Source of all values: a machine-learned model estimating the named method's output, not calculations or measurements. Some random noise has been added.

The short answer is that the ML-predicted r2SCAN meta-GGA minimum segregation energy (interface minus semiconductor interior, at the most favourable site) for a substitutional B atom located at the Si(110)/Mo3Ga (relaxed from COD 4003990) boundary (remark: an idealized interface) is -1.6 eV.
System: the Fe_i defect placed at the VN-on-Si(110) interface (remark: an idealized interface); functional: ML-predicted r2SCAN meta-GGA; interfacial segregation energy (energy at the preferred interface site, taking the semiconductor interior as zero): about -1.6 eV.
Turning to an interface between RhSi and Si(100) containing Bi on the Si sublattice (remark: an idealized interface), the ML-predicted r2SCAN meta-GGA segregation energy (negative when the best interface site is more stable than a site inside the semiconductor) amounts to -1.2 eV.
The ML-predicted r2SCAN meta-GGA segregation energy (energy change on moving the dopant from inside the semiconductor to its most stable interface site) for Ga at a site normally held by Ge at the buried interface of HfSi2-covered Ge(100) (remark: an idealized interface) is about -0.5 eV.
Within ML-predicted r2SCAN meta-GGA, the minimum segregation energy (interface minus semiconductor interior, at the most favourable site) for In at a site normally held by Si at the interface of SiGe(100) with an overlayer of BeCu (remark: an idealized interface) comes to -0.39 eV.
Modelling Al on the Si sublattice in the interfacial region of Rh/Si(100) (remark: an idealized interface) with ML-predicted r2SCAN meta-GGA, one finds that the dopant segregation energy (best interface site relative to the semiconductor interior, negative if the interface is preferred) is -1.21 eV.
With exchange and correlation described by ML-predicted r2SCAN meta-GGA, the interfacial dopant segregation energy for the Zn interstitial at the Ti3Pt5/Si(110) interface (remark: an idealized interface) is -1.85 eV.
For reference, the ML-predicted r2SCAN meta-GGA best-site segregation energy for one Be atom in place of a host Ge atom at the buried interface of Lu3Si5-covered Ge(111) (remark: an idealized interface) is -1.6 eV.
For Cl at an interstitial site where CaGe (CrB type) meets Ge(110) (remark: an idealized interface), the bulk-to-interface transfer energy (dopant energy at the best interface site minus that in the semiconductor) expected from ML-predicted r2SCAN meta-GGA is -2.22 eV.
The ML-predicted r2SCAN meta-GGA data give the segregation energy for the WGe2/Si(100) heterointerface hosting interstitial Li (remark: an idealized interface) as -0.81 eV.
In the case of a single Cl interstitial sitting between the NiSi2 film and the SiGe(110) surface (remark: an idealized interface), the solute segregation energy (energy with the dopant at its preferred interface site less that with it in the semiconductor) from ML-predicted r2SCAN meta-GGA is -1.62 eV.
[ML-predicted r2SCAN meta-GGA] The minimum segregation energy (interface minus semiconductor interior, at the most favourable site) for one Mo atom in an interstitial position placed at the LaGe-on-Si(100) interface (remark: an idealized interface) is -2.0 eV.
For one Cl atom in an interstitial position at the interface that SiGe(100) forms with WSi2 (remark: an idealized interface), we find the ML-predicted r2SCAN meta-GGA interfacial dopant segregation energy to be -3.66 eV.
ML-predicted r2SCAN meta-GGA | the YSb/SiGe(110) interface with one Sn atom in place of a host Si atom (remark: an idealized interface) | interfacial segregation energy (energy at the preferred interface site, taking the semiconductor interior as zero) | -0.33 eV
